Surrogate-model predictions

{"formula": "Ni3B(010)/SnSb2Te4(0001) interface", "xc": "ML-predicted r²SCAN+rVV10", "remark": "this method failed a lab check: work of separation", "work per unit area to separate the interface into two free surfaces [J/m^2]": 2.09}
{"formula": "P63/mmc Cr2AlC(10-10) on P42/mnm GeO2(100)", "xc": "ML-predicted r²SCAN+rVV10", "remark": "this method failed a lab check: work of separation", "work per unit area to separate the interface into two free surfaces [J/m^2]": 1.64}
{"formula": "ScN(100)/Sb2Se3(100) interface", "xc": "ML-predicted r²SCAN+rVV10", "work per unit area to separate the interface into two free surfaces [J/m^2]": 0.45}
{"formula": "Im-3m Cs(110) on Fd-3m LuIr2(110)", "xc": "ML-predicted r²SCAN+rVV10", "work per unit area to separate the interface into two free surfaces [J/m^2]": 1.16}
{"formula": "I-43d Y2C3(100) on Fd-3m HfW2(100)", "xc": "ML-predicted r²SCAN+rVV10", "work per unit area to separate the interface into two free surfaces [J/m^2]": 3.53}
{"formula": "Pt2Ge3(100)/BaNbO3(100) interface", "xc": "ML-predicted r²SCAN+rVV10", "work per unit area to separate the interface into two free surfaces [J/m^2]": 1.61}
{"formula": "TaAs2(20-1)/BaTiF6(11-20) interface", "xc": "ML-predicted r²SCAN+rVV10", "remark": "this method failed a lab check: work of separation", "work per unit area to separate the interface into two free surfaces [J/m^2]": 0.33}
{"formula": "Mo2C(010)/Ba2BiSbO6(10-14) interface", "xc": "ML-predicted r²SCAN+rVV10", "remark": "this method failed a lab check: work of separation", "work per unit area to separate the interface into two free surfaces [J/m^2]": 2.54}
{"formula": "Cu(100)/CaPtF6(12-32) interface", "xc": "ML-predicted r²SCAN+rVV10", "remark": "this method failed a lab check: work of separation", "work per unit area to separate the interface into two free surfaces [J/m^2]": 0.93}
{"formula": "Ru(10-10)/NdS(100) interface", "xc": "ML-predicted r²SCAN+rVV10", "work per unit area to separate the interface into two free surfaces [J/m^2]": 2.96}
{"formula": "Pm-3m TmAu(110) on Pnma HfSi(210)", "xc": "ML-predicted r²SCAN+rVV10", "work per unit area to separate the interface into two free surfaces [J/m^2]": 2.44}
{"formula": "MgB2(0001)/Hf2Ge(112) interface", "xc": "ML-predicted r²SCAN+rVV10", "work per unit area to separate the interface into two free surfaces [J/m^2]": 5.03}
{"formula": "Nd(0001)/RbLuSe2(10-14) interface", "xc": "ML-predicted r²SCAN+rVV10", "remark": "this method failed a lab check: work of separation", "work per unit area to separate the interface into two free surfaces [J/m^2]": 0.89}
{"formula": "P63/mcm Zr5Ge3(0001) on P-3m1 Ge2As2Te5(0001)", "xc": "ML-predicted r²SCAN+rVV10", "remark": "this method failed a lab check: work of separation", "work per unit area to separate the interface into two free surfaces [J/m^2]": 2.53}
{"formula": "Cmce Ga(100) on Fm-3m Al(111)", "xc": "ML-predicted r²SCAN+rVV10", "work per unit area to separate the interface into two free surfaces [J/m^2]": 1.42}
{"formula": "WSi2(110)/NiSi2(111) interface", "xc": "ML-predicted r²SCAN+rVV10", "work per unit area to separate the interface into two free surfaces [J/m^2]": 2.55}